Estimates, from a fitted model

# ML-estimated electron affinity χ [electron-volts]
NaH<sub>4</sub>CSBrN<sub>2</sub> = 1.85
CsRb<sub>3</sub>Cl<sub>4</sub> = 0.20
GeH6C2Cl4N2 = 3.00
SbAs<sub>2</sub>O<sub>18</sub>C<sub>6</sub>Br<sub>3</sub> (P2<sub>1</sub>/c, no. 14) = 4.26
O<sub>0.85</sub>S<sub>0.15</sub> = 3.83
SnH5CN2Cl3 = 3.41
PtBr<sub>2</sub> (Pmmm, no. 47) = 4.76
Ho<sub>4</sub>SnS<sub>8</sub> = 4.02
SnH5CN2O3 (Pm-3m) = 2.88
Cu<sub>4</sub>Si<sub>2</sub>O<sub>5</sub> = 3.90
Cs<sub>2</sub>SbF<sub>5</sub> = 1.09
C<sub>0.95</sub>V<sub>0.05</sub>O<sub>2</sub> (Fm-3m, no. 225) = 4.41
Cd<sub>0.8</sub>Mn<sub>0.2</sub>S = 4.55
Na<sub>2</sub>Ge(SbSe<sub>3</sub>)<sub>2</sub> = 3.84
RbSnCl<sub>3</sub> = 2.70
CsAl<sub>3</sub>Br<sub>10</sub> = 2.08